Estimates, from a fitted model

# ML-estimated band gap [electron volts]; ML-estimated electronic permittivity; ML-estimated bulk modulus [gigapascals]; ML-estimated modulus of rigidity [GPa]
Rb3NaMo2O7.4S0.6 = 3.63, 2.9, 28.5, 13.2
NaZr3InTe6S2 = 0.78, 10, 34.0, 17.4
NaSi2BiO6 = 4.04, 3.2, 63, 39.4
AlI2 = 3.72, 4.2, 10.5, 5.4
Li2MgSn3Se8 = 1.44, 7.0, 37.4, 17.9
Ga4SnTe7 = 1.23, 10, 27.4, 15.2
LaTa6TlO17 = 4.02, 4.9, 181, 42.4
Ag3Te0.8W0.2O4 = 1.90, 5.1, 66, 18.2
Pm2Ni2S5 = 0.76, 11, 91, 42.9
Al(CuBr)3 = 3.03, 4.2, 28.7, 12.3
I4/m Ca5Ga3F19 = 9.31, 2.0, 65, 31.7
FeGaZnTe4 = 1.05, 10, 35.0, 19.9
Dy0.11Bi0.89PSe4 = 1.32, 10, 27.7, 12.6
GdH2N0.97Br0.03O5 = 4.77, 3.1, 57, 22.0
La3HoB4O12 = 6.36, 3.4, 131, 52
Si0.046I0.8505Br0.0945Sn0.009 = 1.18, 6.5, 8.9, 4.21
RbScMo2O6 = 1.24, 5.4, 139, 67
Al0.95In0.05As0.9Sb0.1 = 1.93, 8, 72, 39.4
GaBiSe3 = 1.26, 10, 33.4, 15.5
AgInGeTe4 = 0.82, 10, 27.6, 14.9
Rb2ZrO3 = 4.96, 3.0, 51, 22.0
Rb2Sb = 0.62, 6.5, 15.1, 6.7
Na0.78Cu0.22In5S8 = 1.94, 6.3, 62, 21.1
BiBr2.46I0.54 = 2.33, 5.8, 13.1, 7.0